Surrogate-model predictions

{"formula": "δ-NbN(100)/orthorhombic GaO2H(100) junction", "xc": "ML-predicted r²SCAN+rVV10", "remark": "this method failed a lab check: work of separation", "interfacial work of separation [J/m²]": 0.9}
{"formula": "Sc-terminated aluminium diboride-type ScB2(0001) covered by Pt(001)", "xc": "ML-predicted r²SCAN+rVV10", "remark": "this method has passed no lab check, and failed one on pairs that react", "interfacial work of separation [J/m²]": 6.1}
{"formula": "rock-salt KF(100)/triclinic CaGe2O5(010) junction", "xc": "ML-predicted r²SCAN+rVV10", "interfacial work of separation [J/m²]": 0.5}
{"formula": "fluorite-type CeO2(110) covered by Cu3Au(111)", "xc": "ML-predicted r²SCAN+rVV10", "remark": "this method failed a lab check: a work of adhesion's change between two substrates", "interfacial work of separation [J/m²]": 1.2}
{"formula": "trigonal TiSe2(0001)/orthorhombic BaSiO3(001) junction", "xc": "ML-predicted r²SCAN+rVV10", "remark": "this method failed a lab check: work of separation", "interfacial work of separation [J/m²]": 0.3}
{"formula": "orthorhombic W2C(010)/hexagonal Ru(10-11) junction", "xc": "ML-predicted r²SCAN+rVV10", "interfacial work of separation [J/m²]": 5.5}
{"formula": "cubic SrMg(100)/orthorhombic LaYO3(100) junction", "xc": "ML-predicted r²SCAN+rVV10", "remark": "this method failed a lab check: work of separation", "interfacial work of separation [J/m²]": 1.1}
{"formula": "Pnma Cr3C(001) on I4/mmm In(110)", "xc": "ML-predicted r²SCAN+rVV10", "interfacial work of separation [J/m²]": 3.1}
{"formula": "cubic TmMg(100)/trigonal CaMg2As2(0001) junction", "xc": "ML-predicted r²SCAN+rVV10", "remark": "this method failed a lab check: work of separation", "interfacial work of separation [J/m²]": 1.5}
{"formula": "orthorhombic MoP2(021)/Ruddlesden-Popper Ba2ZrS4(001) junction", "xc": "ML-predicted r²SCAN+rVV10", "remark": "this method failed a lab check: work of separation", "interfacial work of separation [J/m²]": 0.7}
{"formula": "tetragonal ZrSiS(001)/wolframite InNbO4(010) junction", "xc": "ML-predicted r²SCAN+rVV10", "remark": "this method failed a lab check: work of separation", "interfacial work of separation [J/m²]": 1.1}
{"formula": "molybdenum disilicide-type MoSi2(110) covered by Sr(001)", "xc": "ML-predicted r²SCAN+rVV10", "remark": "this method has passed no lab check, and failed one on pairs that react", "interfacial work of separation [J/m²]": 1.5}
{"formula": "Ti(0001) on TiAl-ended Ti3AlN(001) (antiperovskite structure)", "xc": "ML-predicted r²SCAN+rVV10", "remark": "this method has passed no lab check, and failed one on pairs that react", "interfacial work of separation [J/m²]": 3.6}
{"formula": "hexagonal AlB2(10-12)/fcc Ag(111) junction", "xc": "ML-predicted r²SCAN+rVV10", "interfacial work of separation [J/m²]": 1.8}
{"formula": "cubic SrTl(100)/fcc Al(111) junction", "xc": "ML-predicted r²SCAN+rVV10", "interfacial work of separation [J/m²]": 1.4}
{"formula": "C2/m MgMoO4(110) on Pnma BaI2(001)", "xc": "ML-predicted r²SCAN+rVV10", "interfacial work of separation [J/m²]": 0.3}
{"formula": "tetragonal CdSnAs2(101)/c-BN(110) junction", "xc": "ML-predicted r²SCAN+rVV10", "interfacial work of separation [J/m²]": 0.3}
{"formula": "orthorhombic La2TiO5(001)/rhombohedral NaInSe2(01-12) junction", "xc": "ML-predicted r²SCAN+rVV10", "interfacial work of separation [J/m²]": 0.6}
{"formula": "L-Mg2NF(101)/orthorhombic TlF(001) junction", "xc": "ML-predicted r²SCAN+rVV10", "interfacial work of separation [J/m²]": 0.7}
{"formula": "tetragonal TiAl(110)/cubic CdTe(100) junction", "xc": "ML-predicted r²SCAN+rVV10", "remark": "this method failed a lab check: work of separation", "interfacial work of separation [J/m²]": 1.5}
{"formula": "cubic YP(100)/B27-TiB(001) junction", "xc": "ML-predicted r²SCAN+rVV10", "interfacial work of separation [J/m²]": 1.9}
{"formula": "P63mc ZnO(10-10) on P42/mcm AgTaF6(001)", "xc": "ML-predicted r²SCAN+rVV10", "interfacial work of separation [J/m²]": 0.8}
{"formula": "hexagonal NbSi2(10-10)/orthorhombic KO(110) junction", "xc": "ML-predicted r²SCAN+rVV10", "remark": "this method failed a lab check: work of separation", "interfacial work of separation [J/m²]": 1.9}
{"formula": "hexagonal TiSe(10-10)/TaN(10-10) [P-6m2] junction", "xc": "ML-predicted r²SCAN+rVV10", "interfacial work of separation [J/m²]": 0.7}